Estimates for ideal, clean interfaces

{"formula": "film of inverse perovskite Ti3InN(100) on cubic ScAl3(111)", "xc": "surrogate r²SCAN+rVV10", "work of separation (WoS) [J/m²]": 2.71}
{"formula": "film of hexagonal Hf(0001) on rhombohedral MgPSe3(0001)", "xc": "surrogate r²SCAN+rVV10", "remark": "this method failed a lab check: work of separation", "work of separation (WoS) [J/m²]": 3.39}
{"formula": "film of cubic Rb3AuO(100) on tetragonal ThOS(001)", "xc": "surrogate r²SCAN+rVV10", "work of separation (WoS) [J/m²]": 0.61}
{"formula": "film of monoclinic Pt6Si5(001) on face-centered cubic Pd(110)", "xc": "surrogate r²SCAN+rVV10", "work of separation (WoS) [J/m²]": 4.31}